# Properties predicted by machine learning for real and hypothetical materials (not calculations)

When Ni7MnMg7CaO16 (space group Cm) is calculated with ML-r²SCAN+U, the largest atomic moment is 4.1 μB.

We ran ML-DFT-r2SCAN on Ti7Mn2InSiPd2 (space group Fmmm) and found that its largest atomic moment is 2.50 μB.